ML-r2SCAN predicts that Li4Ca7Si3O15 [Pbca] has an estimated bandgap of 5.4 eV.
ML-r2SCAN+rVV10 gives an Au(111)/LiF(001) stack (remark: this method failed a lab check) a separation work of 0.4 J/m².
ML-r2SCAN+U+rVV10 gives a (1 0 -1)-oriented surface of Cr2O(NbO4) [C2/c] a valence band maximum below the vacuum level of 5.0 eV.
ML-r2SCAN+U+rVV10 predicts that Rb3Mn2FeSnCl11 [P-3m1] has a hole effective mass of 5 mₑ.
ML-r2SCAN gives the (10-10) surface of RuV4S8 [P63/mmc] a surface energy per unit area of 1.0 J/m².
ML-r2SCAN+rVV10 gives amorphous Ti51Nb42Y7 oxide (remark: a learned potential made the glass) an E of 97 GPa.
ML-HSE06 on a learned potential's paths gives migration of the cadmium vacancy in Cd2FeNbO6 [P21/c] (ion charge: 2, path: the easiest) an E_m of 2.1 eV.
ML-r2SCAN+rVV10 gives CaNi6As4 [P-6m2] (remark: without LO-TO splitting) a maximum zone-center phonon frequency (no LO-TO splitting) of 280 1/cm.